Estimated by a model fitted to DFT

* Ba2ZnAs2(010) on Rb2O(110): estimated r²SCAN+rVV10 interfacial work of separation 0.7 J/m²
* CuAu(001) on BiInO3(100): estimated r²SCAN+rVV10 (remark: this method failed a lab check: work of separation) interfacial work of separation 1.7 J/m²
* P-3m1 BaMg2Bi2(10-11) on P-4m2 AlGaAs2(112) [zincblende (110)]: estimated r²SCAN+rVV10 interfacial work of separation 0.6 J/m²
* P4/mmm TaRu(101) on P4/nmm BaHI(001): estimated r²SCAN+rVV10 (remark: this method failed a lab check: work of separation) interfacial work of separation 0.7 J/m²